Machine-learning estimates, not calculations

At the surrogate r2SCAN+rVV10 level, hexagonal Zr(0001) on cubic CsPbBr3(110) (remark: this method failed a lab check: work of separation) shows a work of separation per unit area of 1.44 J m⁻².

At the surrogate r2SCAN+rVV10 level, bcc Li(111) on hexagonal perovskite Ba5Nb4O15(0001) (remark: this method failed a lab check: work of separation) shows a work of separation per unit area of 1.45 J m⁻².

At the surrogate r2SCAN+rVV10 level, fcc Al(111) on hexagonal Tc(0001) shows a work of separation per unit area of 4.72 J m⁻².

At the surrogate r2SCAN+rVV10 level, orthorhombic PtSi(100) on orthorhombic Ag3Sn(100) shows a work of separation per unit area of 2.11 J m⁻².

At the surrogate r2SCAN+rVV10 level, Ir(111) on Mo2N(101) (anti-anatase structure) (remark: this method has passed no lab check, and failed one on pairs that react) shows an interface separation energy of 4.09 J m⁻².

According to surrogate r2SCAN+rVV10, P63/mmc MnSb(10-10) on P63/mmc Be(10-11) has a work of separation per unit area of 2.03 J m⁻².

According to surrogate r2SCAN+rVV10, fcc Rh(111) on D022 NbGa3(001) has a work of separation per unit area of 4.45 J m⁻².

At the surrogate r2SCAN+rVV10 level, Os(0001) on NbC(110) (rock salt structure) (remark: this method has passed no lab check, and failed one on pairs that react) shows an interface separation energy of 5.02 J m⁻².

According to surrogate r2SCAN+rVV10, the Ir(001)/sinoite-type Si2N2O(110) interface (remark: this method failed its lab check) has an interface separation energy of 2.32 J m⁻².

According to surrogate r2SCAN+rVV10, the CoAl(110)/rutile-type MgF2(110) interface (remark: this method failed a lab check: a work of adhesion's change between two substrates) has an interface separation energy of 0.62 J m⁻².

According to surrogate r2SCAN+rVV10, orthorhombic PdGe(101) on orthorhombic Y4C5(110) has a work of separation per unit area of 1.96 J m⁻².

According to surrogate r2SCAN+rVV10, AlB2-type ThNi2(10-11) on CrB-type NiB(111) has a work of separation per unit area of 3.63 J m⁻².

According to surrogate r2SCAN+rVV10, Ibam SiSe2(010) on P21/c As2Se3(010) has a work of separation per unit area of 0.22 J m⁻².

At the surrogate r2SCAN+rVV10 level, cubic SiC2N4(111) on trigonal BaMg2Sb2(0001) shows a work of separation per unit area of 1.06 J m⁻².

At the surrogate r2SCAN+rVV10 level, I-4 ZnAl2Te4(100) on P4/nmm LaOCl(001) shows a work of separation per unit area of 0.18 J m⁻².

According to surrogate r2SCAN+rVV10, orthorhombic RuSb2(110) on α-SrTa2O6(100) has a work of separation per unit area of 0.58 J m⁻².